| Formula | Symmetry | Method | Remark | Highest optical phonon frequency at Γ [cm⁻¹] |
|---|---|---|---|---|
| La2SiO4 | P1, No. 1 | ML-DFT (r2SCAN) | without LO-TO splitting | 818 |
| PdUSr2F11 | Cc, No. 9 | ML-PBEsol+U | without LO-TO splitting | 559 |
| C6H5O4N2F | P21/c, No. 14 | ML-r2SCAN+rVV10 | without LO-TO splitting | 3326 |
| Sn2Ca3O7 | I41/amd, No. 141 | ML-DFT (r2SCAN) | without LO-TO splitting | 755 |
| V3NaCsO8 | P4bm, No. 100 | ML-r2SCAN+U | without LO-TO splitting | 1036 |
| In2TlKTeSe3 | P4/mbm, No. 127 | ML-r2SCAN+rVV10 | without LO-TO splitting | 232 |
| HgNiTeS | R3m, No. 160 | ML-r2SCAN+rVV10 | without LO-TO splitting | 312 |
| AlGaTe3 | Cc, No. 9 | ML-r2SCANh | without LO-TO splitting | 341 |